{"formula": "MgZrI6", "sg": "P-31c", "xc": "ML-r2SCAN", "r2SCAN electronic dielectric constant": 4.87}
{"formula": "Hf", "sg": "P63/mmc", "case": "dilute As solute", "xc": "ML-r2SCAN", "solution energy relative to the elemental solute [eV]": -0.75}
{"formula": "amorphous As38S24Te38", "xc": "ML-r2SCAN+rVV10", "remark": "a learned potential made the glass", "density (d) [g/cm³]": 4.64}
{"formula": "cubic Ge(110)/tetragonal AuI(001) interface", "xc": "ML-r2SCAN+rVV10", "remark": "this method failed a lab check", "work of separation [J m-2]": 0.26}
{"formula": "hexagonal Hf3Al3C5(0001)/defect chalcopyrite ZnAl2Se4(100) interface", "xc": "ML-r2SCAN+rVV10", "remark": "this method failed a lab check", "work of separation [J m-2]": 1.25}
{"formula": "Cu3MnO6", "sg": "Cmmm", "xc": "ML-r2SCAN+U", "estimated VBM–CBM gap [eV]": 0.00}
{"formula": "Rh", "sg": "P63/mmc", "case": "As at infinite dilution", "xc": "ML-r2SCAN", "solution energy relative to the elemental solute [eV]": -0.31}
{"formula": "Cu3Au(111)/SnSe monolayer contact", "xc": "ML-r2SCAN+rVV10", "W_ad (unrelaxed) [J m-2]": 1.01}
{"formula": "SnPb7S8", "sg": "P213", "xc": "ML-r2SCAN+rVV10", "incompressibility [GPa]": 35.7}
{"formula": "Pt(001)/KCl(001)", "xc": "ML-r2SCAN+rVV10 with HSE06 band edges", "n-type barrier height [eV]": 3.32}
{"formula": "Ga0.5625In0.4375As/MgSe heterojunction on a (001) InP substrate", "xc": "ML-HSE06 with spin–orbit coupling", "remark": "this method failed a lab check", "band offset VBM(first layer) − VBM(second layer) [eV]": 1.85}
{"formula": "NbInTl", "sg": "P63/mmc", "xc": "ML-r2SCAN", "formation enthalpy [eV per atom]": 0.17}
{"formula": "Sr11Os4O24", "sg": "I41/a", "xc": "ML-r2SCAN", "formation enthalpy [eV per atom]": -2.36}
{"formula": "La2ZnAl", "sg": "Fm-3m", "xc": "ML-r2SCAN", "estimated VBM–CBM gap [eV]": 0.00}
{"formula": "ScCo/Si(110) interface, with Zn segregated at the interface", "xc": "ML-r2SCAN with HSE06 band edges", "remark": "this method failed a lab check", "n-type barrier height [eV]": 0.33}
{"formula": "LiYMo2O8", "sg": "I-4", "case": "(100) surface, from the bulk band edges", "xc": "ML-HSE06", "valence band maximum below the vacuum level [eV]": 8.96}